Estimates from a network trained on simulations for known or invented materials (not calculations):

rhombohedral PdCoO$_{2}$(01$\bar{1}$2) contact on cubic KMnF$_{3}$(111) by ML-r2SCAN+rVV10 with HSE06 band edges (remark: this method failed a lab check) → barrier height Φ$_{Bn}$ 3.12 eV
fcc Al(110) contact on cubic CaO(100) by ML-r2SCAN+rVV10 with HSE06 band edges (remark: this method failed a lab check) → barrier height Φ$_{Bn}$ 1.29 eV